Read every value below as a machine-learned estimate of what the stated method would give, not as a calculation or measurement. Some random noise has been added.

Applied to a pair made of Ca on the Ge site and La on the Ge site in zinc-blende SiGe (ordered alloy structure), ML-predicted HSE gives the complex binding energy (neutral pair from neutral constituents, isolated defects minus complex) as about 1.2 eV.
The binding energy (positive if they attract) (between neutral defects) that ML-predicted HSE assigns to a complex of a sulfur interstitial defect and an oxygen interstitial defect in Ge is 0.9 eV.
ML-predicted HSE | Pd at an interstitial site next to Au at an interstitial site in diamond cubic Si | binding energy E_b (neutral defects, > 0 is attractive) | 1.0 eV
For a complex of one vacancy and one Bi and one C on adjoining lattice sites in silicon-I, we find the ML-predicted HSE cluster binding energy (isolated neutral vacancy and dopants minus the neutral cluster) to be 2.6 eV.
ML-predicted HSE | the Sc–Ru complex (Sc_{Ge}–Ru_{i}) in zincblende Si0.5Ge0.5 (F-43m, ordered alloy structure) | binding energy (positive if they attract) (between neutral defects) | 2.04 eV
The ML-predicted HSE pair binding energy for neutral defects (energy released on pairing) for N in an interstitial position complexed with a substitutional Mg impurity (N_{i}–Mg_{Ge}) in diamond-cubic Ge is 1.85 eV.
For reference, the ML-predicted HSE total binding energy (fully separated minus clustered, neutral charge states throughout) for a monovacancy with one P and one Zn substituted in its first shell in diamond cubic Si (Fd-3m) is 3.9 eV.
Method: ML-predicted HSE; property: neutral-interstitial binding energy; structure: a single Mn interstitial trapped by a cluster of three S substituted next to a vacancy in silicon; value: 1.2 eV.
